Estimated by a model fitted to DFT

## cubic TiN(100)/rhombohedral KPrS2(10-14) junction
ML-r²SCAN+rVV10 results
remark: this method failed a lab check: work of separation
work per unit area to separate the interface into two free surfaces: 0.6 J/m^2

## rhombohedral InF3(01-12)/orthorhombic BaI2(001) junction
ML-r²SCAN+rVV10 results
work per unit area to separate the interface into two free surfaces: 0.7 J/m^2